Machine-learning estimates, not calculations

At the ML-r2SCAN+rVV10 level, a rhombohedral RbYS₂ (0001)/rhombohedral RbLuS₂ (0001) junction shows a W_sep of 1.27 J m⁻². At the ML-r2SCAN+rVV10 level, P213 RuSi(100) on Fm-3m NaI(100) shows a W_sep of 0.96 J m⁻². At the ML-r2SCAN+rVV10 level, a cubic Fe₃Al (111)/cubic Pd (111) junction shows a W_sep of 4.07 J m⁻². According to ML-r2SCAN+rVV10, a trigonal Ti₆O (0001)/cubic ZrO₂ (110) junction (remark: this method failed a lab check: work of separation) has a W_sep of 3 J m⁻². According to ML-r2SCAN+rVV10, a tetragonal Hf₂Ge (112)/cubic PrHg (111) junction has a W_sep of 2.73 J m⁻². At the ML-r2SCAN+rVV10 level, P6/mmm YSi2(10-11) on P-3m1 SrZn2P2(0001) (remark: this method failed a lab check: work of separation) shows a W_sep of 0.99 J m⁻². According to ML-r2SCAN+rVV10, a tetragonal TaMoN (001)/orthorhombic HfGe₂ (021) junction has a W_sep of 1.4 J m⁻². At the ML-r2SCAN+rVV10 level, a tetragonal Pd₄S (100)/cubic ZrRh₃ (110) junction shows a W_sep of 3.98 J m⁻². At the ML-r2SCAN+rVV10 level, a monoclinic HfS₃ (001)/cubic Ge (110) junction shows a W_sep of 0.48 J m⁻². According to ML-r2SCAN+rVV10, a tetragonal BaHfN₂ (001)/cubic C (110) junction has a W_sep of 1.06 J m⁻². According to ML-r2SCAN+rVV10, a cubic Fe (111)/tetragonal K₂PtCl₄ (001) junction (remark: this method failed a lab check: work of separation) has a W_sep of 0.82 J m⁻². At the ML-r2SCAN+rVV10 level, a hexagonal TaGe₂ (0001)/trigonal Ta₂C (0001) junction shows a W_sep of 4.68 J m⁻².